Estimates, from a fitted model

Columns: ML-estimated lattice constant a [Å]; ML-estimated α_L [10⁻⁶/K]; ML-estimated Young's modulus [GPa]
RbMn2N5 (I4/mcm) = 7.94 22 58
Zr4Cu2N (Fd-3m) = 11.36 10 168
cubic zinc iron chromium oxide (Zn0.69Fe1.31CrO4) (Fd-3m) = 8.16 7.4 190
AlIn4Se8 (F-43m) = 8.48 11 42.4
trigonal gadolinium barium copper arsenide (GdBaCuAs2) (P-3m1) = 4.332 14 90
tetragonal Co-In compound Co3In (I4/mmm) = 4.144 14 129
tetragonal La-Ni-Al compound LaNi4Al6 (I-42m) = 7.48 12 180
rhombohedral Bi1 Ge1 (R-3m) = 4.695 15 58
cubic NiN0.9024C0.0376 (Fm-3m) = 5.741 10 211
cubic Ni-Au compound Ni0.17Au0.83 (Fm-3m) = 4.831 15 100
rhombohedral Ca-Hg-Mo compound CaHg8Mo6 (R-3) = 8.15 14 136
cubic calcium tin sulfide (Ca0.87Sn0.13S) (Fm-3m) = 8.02 15 94
KNa2B3Ge12O30 (P6/mcc) = 10.72 9 105
cubic Yb-Al-Cu compound YbAlCu4 (F-43m) = 7.17 15 122
hexagonal Br3 Gd3 O6 Se1 (P63/m) = 9.42 18 67
rhombohedral hafnium copper nitride (HfCuN2) (R-3m) = 3.204 6.5 210
hexagonal Gd1 Li3 O7 Si2 (P63/mcm) = 8.47 10 138
trigonal Li1 Nb3 O12 Se2 (P-3m1) = 6.42 12 92
tetragonal Sr-Sn-Au compound SrSn2Au2 (P4/nmm) = 4.725 18 47.1
hexagonal Y-Pt compound Y5Pt3 (P63/mcm) = 8.39 13 67
hexagonal iridium sulfide (IrS3) (P63mc) = 6.64 7.7 187
cubic samarium terbium sulfide (Sm0.74Tb0.26S) (Fm-3m) = 6.108 13 102
cubic Lu-Ir-Pb compound LuIr2Pb (Fm-3m) = 6.264 10 148
cubic manganese nickel antimonide (Mn3Ni20Sb6) (Fm-3m) = 6.73 15 136